compound; method; remark; conduction band offset (CBO, barrier for electrons) [eV]
amorphous Lu0.6Y0.4O1.29N0.14 on GaN; ML-r2SCAN with hybrid band edges; "a learned potential made the glass; this method failed a lab check"; 1.3
amorphous Tm0.7Ti0.3O1.65 on GaN; ML-r2SCAN with hybrid band edges; "a learned potential made the glass; this method failed a lab check; 4f levels left out"; 1.3
amorphous Nb0.9Sc0.1O2.4 on monolayer MoTe2; ML-r2SCAN with hybrid band edges; "a learned potential made the glass; this method failed a lab check"; -0.1
a-NbTaO5/Ga2AsP; ML-r2SCAN with hybrid band edges; "a learned potential made the glass; this method failed a lab check"; 0.3
a-Sc0.7Zr0.3O1.2N0.3/4H-SiC; ML-r2SCAN with hybrid band edges; "a learned potential made the glass; this method failed a lab check"; 0.1
a-Ca2Ta2O7/1L-MoSe2; ML-r2SCAN with hybrid band edges; "a learned potential made the glass; this method failed a lab check"; 2.3
a-Si0.9Nd0.1O1.95/GaN; ML-r2SCAN with hybrid band edges; "a learned potential made the glass; this method failed a lab check; 4f levels left out"; 3.8
a-Al0.7Nb0.3O1.8/1L-MoS2; ML-r2SCAN with hybrid band edges; "a learned potential made the glass; this method failed a lab check"; 1.3
a-Al0.9Mg0.1O1.45/1L-WS2; ML-r2SCAN with hybrid band edges; "a learned potential made the glass; this method failed a lab check"; 2.0
a-B2O3/1L-WSe2; ML-r2SCAN with hybrid band edges; "a learned potential made the glass; this method failed a lab check"; 2.9
a-Be0.9Lu0.1O0.64P0.27/GaN; ML-r2SCAN with hybrid band edges; "a learned potential made the glass; this method failed a lab check"; 2.0
amorphous Al0.8Er0.2O1.5 on 4H-SiC; ML-r2SCAN with hybrid band edges; "a learned potential made the glass; this method failed a lab check; 4f levels left out"; 0.9
a-Al0.6Hf0.4O1.7/GaSb; ML-r2SCAN with hybrid band edges; "a learned potential made the glass; this method failed a lab check"; 2.5
amorphous Pr0.7Nb0.3O1.31N0.56 on GaN; ML-r2SCAN with hybrid band edges; "a learned potential made the glass; this method failed a lab check; 4f levels left out"; 1.0
amorphous BaO on 4H-SiC; ML-r2SCAN with hybrid band edges; "a learned potential made the glass; this method failed a lab check"; -0.6
a-LaTe1.71Ba0.19/4H-SiC; ML-r2SCAN with hybrid band edges; "a learned potential made the glass; this method failed a lab check"; 0.1